Approximate values: calculated results with some random noise added.

Note on V_Mo-mediated In_Mo diffusion in Mo: activation energy of diffusion with approximate r2SCAN is about 4.4 eV.
Method: approximate r2SCAN; property: interfacial segregation energy relative to bulk Si0.5Ge0.5; structure: As in place of Ge or Si at the interface of Si0.5Ge0.5 on Si(001) (0.84×10¹⁴ per cm²) (remark: the alloy is an ordered stand-in); value: about -0.10 eV.
According to approximate r²SCAN with HSE06 band edges, the Φ_Bp for V5Si3 on Si(110), with segregated Pt (remark: this method failed its lab check) equals about 0.62 eV.
In this work, the W_sep for Ta2B (001) (I4/mcm) grown on AgLaOS (001) (P4/nmm) (remark: this method failed a lab check: work of separation) at the approximate r²SCAN+rVV10 level is about 2.36 J/m^2.
Entry for the Zn0.5Hg0.5Te/CdTe heterojunction (substrate: CdTe(001)): approximate HSE06+SOC CBO (second layer relative to the first layer) = 0.71 eV.
Turning to Sc in place of Ga or In at the interface of In0.25Ga0.75N on GaN(0001) (2.85×10¹⁴ per cm²) (remark: a nearly equal site gives another shift), the approximate r2SCAN interfacial segregation energy relative to bulk GaN amounts to about -0.2 eV.
The approximate r²SCAN (VASP, relaxed, cells: 4, k points: 1) change in electron Schottky barrier height for the boron dopant replacing silicon at site 2 of atomic plane 4 (coordinated by 4 Si) at the interface between silicon and amorphous Ti0.50Si0.50, sample 10 is 0.85 eV.
This section concerns Al2O3 with a crystalline Hf3TaC4 metal gate (remark: a learned potential made the glass), whose work of separation W_sep without relaxation in approximate r2SCAN is 0.88 J/m^2.
Result for Zn migration by the vacancy mechanism in AlN (P63mc, wurtzite, on Al's site, paired with a vacancy of Al, charge -4) (remark: The guest and the vacancy have formal charges of one sign, so they may repel, and be kept together only by the definition), approximate HSE06 level, barrier to migration along the (0 0 1) plane: 3.01 eV.
As for vacancy-mediated vanadium diffusion on the niobium sublattice in Nb, the formation energy ΔE_f per vacancy with approximate r2SCAN comes out at about 2.85 eV.
The value we adopt for the approximate r²SCAN+rVV10 with HSE06 band edges Φ_Bn of the HfO2 (210) (polar orthorhombic hafnia structure)/Rh (001) interface is 2.74 eV.
